Estimates, from a fitted model

compound | ML-estimated Debye characteristic temperature [K]
Pr(Sb3Te)4: 190
HfIr22: 390
KTmSi2S6: 250
ScCoAs: 375
Dy2.71CoMg2.29: 226
Sr2CuTe0.91W0.09O6 [I4/m]: 391
InAu2: 157
InBi2: 108
Zn3SnN2: 316
ZnCuAs2 [P4/nmm]: 274
SrLi2GeSe4 [Ama2]: 238
Mn2.7Sn1.3: 275
BaGe2(BO4)2: 455
TaPtSn: 242
MgGeSb2: 233
LiHoSF2: 389